Approximate values from a learned model for known or invented materials:

Compound & Theory & Remark & Result \\
\hline
Ga0.1875Al0.8125N/Zn0.875Mg0.125O on a (0001) MgO substrate & ML-HSE06 + SOC & this method failed a lab check & conduction band offset (Mg0.125Zn0.875O relative to Al0.8125Ga0.1875N) -1.20 eV \\
Ge0.84375Si0.15625/Ge0.28125Sn0.71875 on a (001) Si0.96Ge0.04 substrate & ML-HSE06 + SOC & this method failed a lab check & conduction band offset (Sn0.71875Ge0.28125 relative to Si0.15625Ge0.84375) -0.24 eV \\
In0.0625Al0.4375Ga0.5N/In0.1875Al0.125Ga0.6875N on GaN(0001) & ML-HSE06 + SOC & this method failed a lab check & conduction band offset (In0.1875Al0.125Ga0.6875N relative to In0.0625Al0.4375Ga0.5N) -0.68 eV \\
AlSb/Cd0.1875Mg0.8125Se0.75Te0.25 on a (001) GaSb substrate & ML-HSE06 + SOC & this method failed a lab check & conduction band offset (Cd0.1875Mg0.8125Se0.75Te0.25 relative to AlSb) -0.49 eV \\
Ge0.625Si0.375/Ge0.1875Si0.8125 on a (001) Si substrate & ML-HSE06 + SOC & this method failed a lab check & conduction band offset (Si0.8125Ge0.1875 relative to Si0.375Ge0.625) -0.16 eV \\
AlP0.3125As0.6875/Ga0.8125In0.1875P on a (001) InP substrate & ML-HSE06 + SOC & this method failed a lab check & conduction band offset (In0.1875Ga0.8125P relative to AlAs0.6875P0.3125) 0.03 eV \\
InP/Al0.25In0.75As on a (001) InAs substrate & ML-HSE06 + SOC & this method failed a lab check & conduction band offset (In0.75Al0.25As relative to InP) -0.14 eV \\
In0.9375Ga0.0625Sb/In0.6875Ga0.3125As0.5625Sb0.4375 on GaSb(001) & ML-HSE06 + SOC & this method failed a lab check & conduction band offset (In0.6875Ga0.3125As0.5625Sb0.4375 relative to In0.9375Ga0.0625Sb) -0.47 eV \\